Surrogate-model predictions for possibly hypothetical materials (not simulated directly).

CaY2Te2Se2 (P2/m)
functional: ML-r2SCAN+rVV10
conduction-band effective mass: 0.43 mₑ

ScGeSe3 (#148), (11-20) facet, from the bulk band edges
functional: ML-DFT-HSE06
E_vac − E_VBM: 6.33 eV

KTaF6 (Pa-3)
functional: ML-DFT-r2SCAN
shear modulus μ: 9.5 GPa

a-Al2O3 with a Hf3Y metal gate
functional: ML-DFT-r2SCAN
remark: a learned potential made the glass; this method failed a lab check
WF_eff: 3.48 eV

CaMoO4(001) (scheelite type)/W(110) interface
functional: ML-r2SCAN+rVV10
remark: this method failed a lab check
work of separation (WoS): 1.71 J/m2

Pt7Ni4Cr (#2), pair of Ni_Pt and Pt_Ni antisite defects, charge: 0
functional: ML-DFT-r2SCAN
E_f (close antisite pair): -0.04 eV

InSb(110)/WC(11-20)
functional: ML-r2SCAN+rVV10
remark: this method failed a lab check
work of interfacial separation: 2.07 J/m2

Ta4NiTe10Pt (#12), neutral missing tellurium atom, Te-rich conditions
functional: ML-r2SCAN+rVV10
defect formation energy: 2.08 eV

Sr2GeMoO6 (#49)
functional: ML-r2SCAN+U
shear modulus μ: 88 GPa

BaPd(010)/BaGeO3(001)
functional: ML-r2SCAN+rVV10
remark: this method failed a lab check
work of interfacial separation: 0.53 J/m2

SrZrN2 (#62)
functional: ML-r2SCAN, quasi-harmonic to first order
direction-averaged linear expansion coefficient αL(300 K) computed with the r2SCAN functional: 8.2 ×10⁻⁶ K⁻¹

Nb6ZnTe8 (#147)
functional: ML-r2SCAN+rVV10
bulk elastic modulus: 80 GPa

Al2RbN12 (#175)
functional: ML-r2SCAN, quasi-harmonic to first order
direction-averaged linear expansion coefficient αL(300 K) computed with the r2SCAN functional: 26.7 ×10⁻⁶ K⁻¹

NiRu4Ta3 (#47), (122) facet
functional: ML-DFT-r2SCAN
surface energy σ: 2.65 J/m2

PtBi on a ZnTe(001) substrate
functional: ML-r2SCAN with HSE06 band edges
remark: this method failed a lab check
n-type Schottky barrier: 1.36 eV

BaSi4Se8 (R-3m), (01-15) surface
functional: ML-r2SCAN+rVV10
surface energy σ: 0.26 J/m2